- Ta20In9Si3 [C2]: ML-r²SCAN mean linear CTE at 300 K 7.4 ppm/°C
- V₂Ti₅Ca₃F₂₀ [C2/c, monoclinic]: ML-r²SCAN+U electron band mass 18.4 mₑ
- MnCoAgSe₃ [P2₁/m, monoclinic]: ML-HSE predicted energy gap 0.00 eV
- crystalline HfTi in contact with alumina: ML-r²SCAN (remark: a learned potential made the glass) work of adhesion Wad for rigid separation 4.25 J m-2
- beta-ThCl₄, tantalum replacing thorium: ML-r²SCAN+rVV10 with HSE06 band edges (remark: further charges may be stable) acceptor ionization energy (0/-) 3.61 eV
- In₃La₂CrS₆ [C2/m, monoclinic], (1 0 -1) surface, from the bulk band edges: ML-r²SCAN+rVV10 ionization energy 4.14 eV
- BaTaP [P4/nmm]: ML-r²SCAN+rVV10 plasma frequency 2.34 eV
- cobalt-niobium-boron amorphous alloy (66 at.% Co, 17 at.% Nb and 17 at.% B): ML-r²SCAN (remark: a learned potential made the glass) volumetric mass density 8.51 g/cm^3
- KTa₀.₅Sb₀.₅O₃/potassium tantalate heterostructure grown on Sr₀.₅Pb₀.₅SnO₃(001): an ML model of a dielectric-dependent hybrid+SOC (remark: this method failed a lab check) valence band lineup (KTa₀.₅Sb₀.₅O₃ measured from KTaO₃) -0.31 eV
- amorphous germanium-arsenic-selenium (18 at.% Ge, 6 at.% As and 76 at.% Se): ML-r²SCAN+rVV10 (remark: a learned potential made the glass) per-atom formation energy -0.09 eV per atom
- Pt, dilute Rh impurity: ML-r²SCAN E_sol relative to the pure solute element -0.20 eV
- monolayer zirconium triselenide supported on tin (101): ML-r²SCAN+rVV10 work of adhesion W_adh for rigid separation 0.73 J m-2
- CaCO₃ [C2/c, monoclinic]: ML-r²SCAN ion-clamped dielectric constant 2.64
- a-B-Mg-O (cation ratio B:Mg = 69:31): ML-r²SCAN with HSE06's shift (remark: a learned potential made the glass; this method failed a lab check) predicted Tauc bandgap Eg 6.95 eV
- Mg₂RhCo [Fm-3m, cubic]: ML-r²SCAN compression modulus 104 GPa
- CuCe₃SiS₇ [P6₃, hexagonal]: ML-r²SCAN average lattice thermal conductivity κL at 300 K without isotope scattering (Boltzmann transport equation, r2SCAN) 2.39 W m⁻¹ K⁻¹